Values estimated by a neural network for known or invented materials:

CaAu2Sn2 (space group P4/nmm) by ML-r2SCAN -> speed of sound (longitudinal) 3.09 km/s
Sr₅Ce₃Ge₆Pd₁₅ (space group P-31m) by ML-r2SCAN -> speed of sound (longitudinal) 3.95 km/s
ScY₆Te₅ (space group C2/m) by ML-r²SCAN+rVV10 -> speed of sound (longitudinal) 4.19 km/s
Ta3Nb2Mo2 (space group R-3m) by ML-r2SCAN -> speed of sound (longitudinal) 4.77 km/s
Rh₆Mo₅W (space group I4₁/amd) by ML-r2SCAN -> speed of sound (longitudinal) 6.39 km/s
AlAuMg₂La (space group P3m1) by ML-r2SCAN -> speed of sound (longitudinal) 3.99 km/s
Nb₂Ti₃Si₃ (space group P6₃/mcm) by ML-r2SCAN -> speed of sound (longitudinal) 7.29 km/s
Cr₂V₁₀Pa₃O₂₆ (space group P3m1) by ML-r²SCAN+U -> speed of sound (longitudinal) 6.96 km/s
Au₂IrCu (space group Fm-3m) by ML-r2SCAN -> speed of sound (longitudinal) 3.77 km/s
As₄Se₃S₂ (space group C2/m) by ML-r2SCAN -> speed of sound (longitudinal) 3.37 km/s
TiAu6In2 (space group C2/m) by ML-r2SCAN -> speed of sound (longitudinal) 3.28 km/s
PdSnTe (space group P213) by ML-r2SCAN -> speed of sound (longitudinal) 4.09 km/s
HgGe₂Bi₂ (space group P-3m1) by ML-r2SCAN -> speed of sound (longitudinal) 2.56 km/s
IrRh₂Mg (space group Cmmm) by ML-r2SCAN -> speed of sound (longitudinal) 5.49 km/s
SnAg₂SrS₄ (space group I222) by ML-r2SCAN -> speed of sound (longitudinal) 3.66 km/s
TaTiVW (space group F-43m) by ML-r2SCAN -> speed of sound (longitudinal) 4.77 km/s
BePd₂Mn₂ (space group Immm) by ML-r2SCAN -> speed of sound (longitudinal) 5.00 km/s
TiZrScB₆ (space group P6mm) by ML-r2SCAN -> speed of sound (longitudinal) 10.25 km/s
Hf₂CN (space group P6₃/mmc) by ML-r2SCAN -> speed of sound (longitudinal) 6.18 km/s
Zn₃SeS₂ (space group Cc) by ML-r2SCAN -> speed of sound (longitudinal) 5.12 km/s
Pd₉Ag₃Ni₄Ca₉ (space group P3m1) by ML-r2SCAN -> speed of sound (longitudinal) 4.24 km/s
Sc₂SbS (space group Pmmn) by ML-r²SCAN+rVV10 -> speed of sound (longitudinal) 5.67 km/s
TaZrSc₂ (space group P4/mmm) by ML-r2SCAN -> speed of sound (longitudinal) 4.26 km/s
Ga₂Mg₂Se₅ (space group P-3m1) by ML-r²SCAN+rVV10 -> speed of sound (longitudinal) 3.93 km/s
Al₅Rh (space group I4/mcm) by ML-r2SCAN -> speed of sound (longitudinal) 6.58 km/s
GaCo₂BiO₅ (space group P1) by ML-r²SCAN+U -> speed of sound (longitudinal) 4.79 km/s
MnCr₃P₆O₂₄ (space group P1) by ML-r²SCAN+U -> speed of sound (longitudinal) 6.36 km/s
MgNa₂F₄ (space group I4/mmm) by ML-r2SCAN -> speed of sound (longitudinal) 6.24 km/s
C₁₆H₁₆N₄O₄ (space group P-1) by ML-r²SCAN+rVV10 -> speed of sound (longitudinal) 3.98 km/s
Au₃Pt₃Mn₂ (space group Pmmm) by ML-r2SCAN -> speed of sound (longitudinal) 3.98 km/s
YAcS₃ (space group P2₁/m) by ML-r2SCAN -> speed of sound (longitudinal) 4.72 km/s
ZrTi2B6 (space group P6/mmm) by ML-r2SCAN -> speed of sound (longitudinal) 10.26 km/s